tetragonal NaBaCuSnTe4 (space group I-4); ML-r2SCAN+rVV10; predicted energy gap: 0.49 eV
melt-quenched amorphous Sc43Ti19Zr38; ML-r2SCAN (remark: a learned potential made the glass; the modulus is about 15% above a fully relaxed glass's); Young modulus: 59 GPa
monoclinic BaIn3Sn2 (space group C2/m); ML-r2SCAN; heat of formation: -0.35 eV/atom
triclinic ZnAl2Te3S (space group P1); ML-HSE06; electronic part of the relative permittivity (ε_el): 6.59
orthorhombic Y4ZnS2 (023) (space group Cmcm); ML-r2SCAN+rVV10; surface energy σ: 1.20 J/m²
monoclinic Rb3Au2TlSb2 (110) (space group Pm); ML-r2SCAN+rVV10; ionization potential: 2.77 eV
cubic Cs3BiO3 (space group P213), at a temperature of 300 K; ML-r2SCAN+rVV10; isotope-pure lattice thermal conductivity (LTC): 0.57 W m⁻¹ K⁻¹
β-Mo2N(001)/rhombohedral Ge4As2Te7(0001) interface; ML-r2SCAN+rVV10 with HSE06 band edges (remark: this method failed a lab check); electron Schottky barrier: 0.00 eV